| Crystal | Space group | Method | Surface energy [J/m²] |
|---|---|---|---|
| (312) C₂Al surface | I4/mcm | ML-DFT-PBEsol | 1.17 |
| (001) AgNiHf₄ surface | P4/mmm | ML-DFT-PBEsol | 1.57 |